largely disordered CaMn gate on HfO2
functional: ML-DFT (r2SCAN)
remark: a learned potential made the glass; this method failed a lab check
effective work function: 3.30 eV

NbIr on amorphous HfO2
functional: ML-DFT (r2SCAN)
remark: a learned potential made the glass; this method failed a lab check
effective work function: 3.98 eV

Tc3Mo gate on Al2O3
functional: ML-DFT (r2SCAN)
remark: a learned potential made the glass; this method failed a lab check
effective work function: 4.14 eV

Au3Ag gate on Al2O3
functional: ML-DFT (r2SCAN)
remark: a learned potential made the glass; this method failed a lab check
effective work function: 4.66 eV

crystalline WN gate on ZrO2, with 4.5 interfacial O atoms per nm²
functional: ML-DFT (r2SCAN)
remark: a learned potential made the glass; this method failed a lab check
effective work function: 4.56 eV

InW gate on Al2O3
functional: ML-DFT (r2SCAN)
remark: a learned potential made the glass; this method failed a lab check
effective work function: 4.12 eV

crystalline Ir3Ru on amorphous Al2O3
functional: ML-DFT (r2SCAN)
remark: a learned potential made the glass; this method failed a lab check
effective work function: 5.26 eV

Sn3Sc gate on HfO2
functional: ML-DFT (r2SCAN)
remark: a learned potential made the glass; this method failed a lab check
effective work function: 3.64 eV